Surrogate-model predictions

According to estimated r2SCAN+rVV10, AuZn(100) on Ar(111) (remark: this method failed a lab check: work of separation) has an ideal work of separation of 0.22 J/m2.
At the estimated r2SCAN+rVV10 level, Pd3Sn(100) on Pd7Se4(010) shows an ideal work of separation of 2.46 J/m2.